Estimated by a model fitted to DFT

According to ML-estimated HSE, diffusion of the Y_Si-V_Si complex in 4H-silicon carbide (charge state +3) has a migration barrier of 5.13 eV.
At the ML-predicted r²SCAN level, diffusion of the Cu_Si-V_Si complex in diamond-cubic silicon (charge state 0) shows a migration barrier of 0.98 eV.
At the ML-predicted HSE level, diffusion of the F_Te-V_Te complex in zinc-blende cadmium telluride (charge state +1) shows a migration barrier of 1.72 eV.
According to estimated r²SCAN, diffusion of interstitial rhenium in bixbyite indium oxide (charge state +4) has a migration barrier of 1.82 eV.